{"formula": "Mg3ZnS4", "sg": "P-43m", "case": "Se on S's site, in the growth that favours it most", "xc": "ML-r²SCAN with HSE06 band edges", "remark": "further charges may be stable", "ΔH_f (E_F = E_VBM + E_g/2) [eV]": 0.24}
{"formula": "SrY2Si3O10", "sg": "P-1", "case": "europium-for-strontium substitution (Eu_Sr), in the growth that favours it most", "xc": "ML-r²SCAN with HSE06 band edges", "remark": "further charges may be stable", "ΔH_f (E_F = E_VBM + E_g/2) [eV]": -0.07}
{"formula": "CsInBr3", "sg": "P-3", "case": "selenium-for-bromine substitution (Se_Br), in the growth that favours it most", "xc": "ML-r²SCAN+rVV10 with HSE06 band edges", "remark": "further charges may be stable", "ΔH_f (E_F = E_VBM + E_g/2) [eV]": 1.01}
{"formula": "AgAs2O6", "sg": "C2/c", "case": "interstitial arsenic (As_i), in the growth that favours it most", "xc": "ML-r²SCAN with HSE06 band edges", "remark": "further charges may be stable", "ΔH_f (E_F = E_VBM + E_g/2) [eV]": 2.37}
{"formula": "Ag2ZnGeS4", "sg": "I-4, tetragonal", "case": "Gd dopant on a Ge site, in the growth that favours it most", "xc": "ML-r²SCAN with HSE06 band edges", "remark": "further charges may be stable", "ΔH_f (E_F = E_VBM + E_g/2) [eV]": 1.72}
{"formula": "BaTi5O11", "sg": "P21/c", "case": "Ga on Ti's site", "xc": "an ML model of the study of a defect (r²SCAN, against HSE06's band edges)", "remark": "further charges may be stable", "defect formation energy for a midgap Fermi level, minimized over the allowed atomic chemical potentials [eV]": 0.62}
{"formula": "P-copper(I) tetrathiomolybdate", "case": "magnesium-for-copper substitution (Mg_Cu), in the growth that favours it most", "xc": "ML-r²SCAN+rVV10 with HSE06 band edges", "remark": "further charges may be stable", "ΔH_f (E_F = E_VBM + E_g/2) [eV]": 1.99}
{"formula": "BaGaAlTe4", "sg": "P4/nbm", "case": "sodium in an interstitial position (Na_i), in the growth that favours it most", "xc": "ML-r²SCAN+rVV10 with HSE06 band edges", "remark": "further charges may be stable", "ΔH_f (E_F = E_VBM + E_g/2) [eV]": 0.23}
{"formula": "AgInS2 (silver indium sulfide)", "sg": "I-42d", "case": "ytterbium-for-silver substitution (Yb_Ag), in the growth that favours it most", "xc": "ML-r²SCAN+rVV10 with HSE06 band edges", "remark": "further charges may be stable", "ΔH_f (E_F = E_VBM + E_g/2) [eV]": 0.70}
{"formula": "Sc2ZrO5", "sg": "Cmc2_1", "case": "missing oxygen atom (V_O), in the growth that favours it most", "xc": "ML-r²SCAN with HSE06 band edges", "remark": "further charges may be stable", "ΔH_f (E_F = E_VBM + E_g/2) [eV]": -0.43}
{"formula": "CaYAlO4 (CALYO)", "sg": "I4mm", "case": "missing yttrium atom (V_Y), in the growth that favours it most", "xc": "ML-r²SCAN with HSE06 band edges", "remark": "further charges may be stable", "ΔH_f (E_F = E_VBM + E_g/2) [eV]": 0.87}
{"formula": "Sr2Zr7O16", "sg": "R-3", "case": "hydrogen in an interstitial position (H_i), in the growth that favours it most", "xc": "ML-r²SCAN with HSE06 band edges", "remark": "further charges may be stable", "ΔH_f (E_F = E_VBM + E_g/2) [eV]": 0.85}